Wherever a method is named below, the value is a machine-learned estimate of what it would give, not a calculation or measurement. Some random noise has been added.

Result for a layer of Pd(001) on a substrate of ZrO2(110) (polar orthorhombic hafnia structure) with an amount of Zr equivalent to 0.19 ML sandwiched between them (remark: not checked against measurements), estimated r2SCAN level, film-substrate work of separation (including relaxation, with the impurity remaining on the surface where it is more stable): 1.6 J/m².
With estimated HSE06, the pair binding strength (energy by which the neutral pair lies below its separate neutral constituents) for the nearest-neighbour configuration of an interstitial Ta atom and Ag substituting for La in LaAlO3 (R-3c) is about 8.4 eV.
With exchange and correlation described by estimated HSE06, the pair binding energy for Sb on the O sublattice as a nearest neighbour of substitutional Cd on the Be site in BeO (P63mc) (remark: all defects neutral) is -0.2 eV.
Going by estimated r2SCAN, the segregation energy (final minus initial energy as the dopant leaves the semiconductor interior for the best interface site) for interstitial Ru at the Si(110) face beneath a layer of ZrSi2 (remark: an idealized interface) should be about -2.5 eV.
Applied to F at an interstitial site in the interfacial region of Hf4CuSi4/Si(001) (remark: an idealized interface), estimated r2SCAN gives the interface segregation energy as -1.49 eV.
The entry for the nearest-neighbour pair of Sc at an interstitial site and one Au atom in place of a host Ge atom in SiGe (F-43m) records the estimated HSE06 neutral binding energy (referenced to the two isolated neutral defects, positive if pairing is favoured) as 1.98 eV.
Next is the Be_Si substitutional defect at the interface between Er (hcp) and Si(110) (remark: an idealized interface), where estimated r2SCAN puts the segregation energy at -2.9 eV.
